Surrogate-model predictions

{"compound": "magnesium(0001)/rhombohedral perovskite-type lanthanum aluminate (10−14)", "method": "ML-predicted r2SCAN+rVV10", "remark": "this method failed a lab check: a work of adhesion's change between two substrates", "work of separation [J/m²]": 0.98}
{"compound": "orthorhombic Pd₃Te₂(110)/ε-Ni₃N(11-21) junction", "method": "ML-predicted r2SCAN+rVV10", "work of separation [J/m²]": 2.44}